Estimates for ideal, clean interfaces

When tetragonal SrGa<sub>4</sub>(101)/cubic YPt<sub>3</sub>(100) is calculated with ML-predicted r2SCAN+rVV10, the work per unit area to separate the interface into two free surfaces is 3.8 J/m².
When I41md NbAs(001) on P4/nmm TaMoN(001) is calculated with ML-predicted r2SCAN+rVV10, the work per unit area to separate the interface into two free surfaces is 3 J/m².
When hexagonal Tm(10-10)/orthorhombic Ba<sub>2</sub>ZnBi<sub>2</sub>(010) is calculated with ML-predicted r2SCAN+rVV10 (remark: this method failed a lab check: work of separation), the work per unit area to separate the interface into two free surfaces is 1.2 J/m².
We ran ML-predicted r2SCAN+rVV10 on Pm-3m TbHg(110) on P6/mmm LaGa2(0001) and found that its work per unit area to separate the interface into two free surfaces is 2.1 J/m².
When Fm-3m Pd(111) on F-43m ZnTe(111)A is calculated with ML-predicted r2SCAN+rVV10 (remark: this method failed a lab check: work of separation), the work per unit area to separate the interface into two free surfaces is 1.8 J/m².
When Fdd2 Y3Ge5(010) on P-3m1 Ta2C(01-11) is calculated with ML-predicted r2SCAN+rVV10, the work per unit area to separate the interface into two free surfaces is 2.4 J/m².
When the TiO<sub>2</sub>(001) (anatase type)/Ag(001) interface is calculated with ML-predicted r2SCAN+rVV10 (remark: this method failed a lab check: a work of adhesion's change between two substrates), the reversible work per unit area to separate the interface into two free surfaces is 0.8 J/m².
When orthorhombic Y<sub>3</sub>Ge<sub>5</sub>(001)/tetragonal V<sub>8</sub>N(100) is calculated with ML-predicted r2SCAN+rVV10, the work per unit area to separate the interface into two free surfaces is 3.6 J/m².
When the FeB-structured TiSi(001)/Hf(0001) interface is calculated with ML-predicted r2SCAN+rVV10 (remark: this method has passed no lab check, and failed one on pairs that react), the reversible work per unit area to separate the interface into two free surfaces is 3.4 J/m².
When cubic ScSb(100)/cubic Nb<sub>3</sub>Ge(100) is calculated with ML-predicted r2SCAN+rVV10, the work per unit area to separate the interface into two free surfaces is 1.9 J/m².
We ran ML-predicted r2SCAN+rVV10 on γ′-Cu<sub>3</sub>Al(021)/orthorhombic ScSi(001) and found that its work per unit area to separate the interface into two free surfaces is 2.4 J/m².
We ran ML-predicted r2SCAN+rVV10 on cubic TiC(100)/cubic NaCl(100) (remark: this method failed a lab check: work of separation) and found that its work per unit area to separate the interface into two free surfaces is 0.3 J/m².
We ran ML-predicted r2SCAN+rVV10 on emplectite BiCuS<sub>2</sub>(001)/orthorhombic Ba<sub>2</sub>ZnBi<sub>2</sub>(010) and found that its work per unit area to separate the interface into two free surfaces is 0.7 J/m².
When Pm-3m FeCo(110) on F-43m BAs(110) is calculated with ML-predicted r2SCAN+rVV10 (remark: this method failed a lab check: work of separation), the work per unit area to separate the interface into two free surfaces is 3 J/m².
When P-6m2 WN(10-10) on Fm-3m Ca(100) is calculated with ML-predicted r2SCAN+rVV10, the work per unit area to separate the interface into two free surfaces is 2.2 J/m².
When hexagonal Sc<sub>5</sub>Ge<sub>3</sub>(10-10)/cubic KMgF<sub>3</sub>(100) is calculated with ML-predicted r2SCAN+rVV10 (remark: this method failed a lab check: work of separation), the work per unit area to separate the interface into two free surfaces is 0.9 J/m².